At the ML-DFT-r2SCAN level, CaInBO4 [Pnma] shows an enthalpy of formation of -2.63 eV per atom. At the ML-r2SCAN with HSE06 band edges level, a film of PdSb2 on diamond(111) (remark: this method failed a lab check) shows a barrier height Φ_Bn of 4.07 eV. According to ML-DFT-r2SCAN, an amorphous SiO2/HfO2 gate stack with 50% Dy–50% Ta oxide dipole layer (remark: a learned potential made the glass; this method failed a lab check; the HfO2 is largely crystalline) has a V_t shift of -0.175 V. At the ML-r2SCAN+rVV10 level, KYMnSe3 [Cmcm] shows an orientation-averaged linear expansion coefficient α(300 K) of 17.9 ppm/°C. According to ML-r2SCAN+U, Mg10Ni5In4O21 [C2/m] has a shear modulus of 100 GPa. At the ML-r2SCAN with hybrid band edges level, the a-Nb0.8Hf0.2O2.4/1L-WS2 interface (remark: a learned potential made the glass; this method failed a lab check) shows an electron tunneling barrier of 0.12 eV. According to ML-DFT-r2SCAN, Rb3SnTe3 [C2/m] has a high-frequency dielectric constant ε_∞ (r2SCAN) of 4.80. According to ML-DFT-r2SCAN, Th3AsN3 [R-3] has a high-frequency dielectric constant ε_∞ (r2SCAN) of 9.2. According to ML-r2SCAN and r2SCAN+rVV10, BaTl2Bi2PbCl12 [P1] has an ε_∞ of 3.80. According to ML-r2SCAN+rVV10, a (0001)-oriented FrAgPt3Se4 surface [P6/mmm] has a valence band maximum below the vacuum level of 3.43 eV. At the ML model of the study of adsorption in HSE06 (starting from r2SCAN's structures) level, a (201)-oriented Ti2CrPd9 surface [P4/mmm] shows an adsorption energy E_ads of H at the HSE06 level of -0.74 eV. At the ML-r2SCAN+rVV10 level, BaPtH3 [I4/mmm] shows a shear modulus of 22.1 GPa. At the ML-r2SCANh level, Zn8ScY15O32 [R-3m] shows an enthalpy of formation of -3.21 eV per atom. At the ML-DFT-HSE06 level, RaInO3 [Pm-3m] shows an estimated band gap of 0.00 eV. At the ML-DFT-r2SCAN level, the GaW/a-Al2O3 interface, with 2 O/nm² at the interface (remark: a learned potential made the glass) shows a work per unit area to separate the interface without relaxation of 1.41 J/m^2. At the ML-DFT-r2SCAN level, NdCaCe2S4 [Cmcm] shows an enthalpy of formation of -2.31 eV per atom. According to ML-r2SCAN+rVV10 with HSE06 band edges, a Pt3Sn(111)/MgGa2O4(001) stack has a barrier height Φ_Bn of 2.04 eV. At the ML-DFT-r2SCAN level, the Pt3W/a-Al2O3 interface (remark: a learned potential made the glass) shows a work per unit area to separate the interface without relaxation of 1.47 J/m^2. According to ML-DFT-r2SCAN, a (110)-oriented Pb2LaVO6 surface [Cmc2_1] has a valence band maximum below the vacuum level of 5.58 eV. At the ML-DFT-r2SCAN level, In4S5 [C2/m] (at 300 K) shows a k_L (no isotope scattering) of 0.98 W m-1 K-1. At the ML-DFT-r2SCAN level, MnCo5Pt4 [Cmcm] shows an enthalpy of formation of -0.19 eV per atom. According to ML-DFT-r2SCAN, a (100)-oriented KGa4O(OH)3F8 surface [P1] has a γ_surf of 0.61 J/m^2. According to ML-r2SCAN+rVV10, C16H18FN [C2] has an enthalpy of formation of -0.10 eV per atom. At the ML-DFT-HSE06 level, BaSrCa5Sb2SiO6 [Cmcm] shows an estimated band gap of 1.92 eV.